Machine-learning estimates for real and hypothetical materials (not simulated directly):

MgV3Si2O8 [Cmcm], (201) surface | ML-r2SCAN+U | surface energy σ: 1.72 J/m2
NiCu4P2 [I41md], P and Cu on each other's sites, charge: 0 | ML-r2SCAN meta-GGA | energy cost of swapping two nearby atoms: 2.03 eV
Ba2Ni2ClF7 [P21/m] | ML-r2SCAN+U | shear modulus μ: 31.4 GPa
Be2Ge2As3P [C2], O on P's site | an ML model of the study of a defect (r2SCAN, against HSE06's band edges) (remark: further charges may be stable) | energy of formation of the defect with the Fermi energy at the gap centre, in the growth limit that favours it: 3.69 eV
orthorhombic CsO(011) grown on cubic CdSe(111)A, coincidence cell 2 | ML-r2SCAN+rVV10 with HSE06 band edges | valence-band offset (film minus the substrate): 1.13 eV
orthorhombic Ca2SiO4(100) grown on tetragonal Si3Ge(210) [diamond structure (310)] | ML-r2SCAN+rVV10 with HSE06 band edges | valence-band offset (film minus the substrate): -3.30 eV
KNa7Al2TlF17 [Cc] | ML-HSE06 hybrid DFT | estimated band gap: 5.67 eV
CsMg2BiS4 [Cm], (010) slab | ML-r2SCAN+rVV10 | IP: 5.28 eV
Na9Ti2Fe4S12 [R-3c] | ML-r2SCAN meta-GGA | bulk elastic modulus: 40.5 GPa
LaFe2Cu3Sn20 [Imm2], tin diffusion via vacancies, path: the easiest | ML-r2SCAN on a learned potential's paths | migration energy: 0.41 eV
PtP4 [P21/c] | ML-r2SCAN meta-GGA | shear modulus μ: 70 GPa
TiSb on Ga2AsP(001) | ML-r2SCAN meta-GGA | interfacial energy: 0.53 J/m2